Estimated by a model fitted to DFT

* I4/mmm TaNi2(001) on C2/m Nb6C5(11-1): surrogate r²SCAN+rVV10 W_sep 4.17 J/m^2